Crystal  Symmetry  System  Theory  Formation energy of a pair of neighbouring anti-site defects [eV]
CdS<sub>2</sub>Zn  No. 115  Cd_Zn + Zn_Cd antisite pair, charge: 0  ML-r2SCAN+rVV10  -0.08
Mg4Zn3O7  Cmmm  Mg and O on each other's sites, charge: 0  ML-r2SCAN  10.84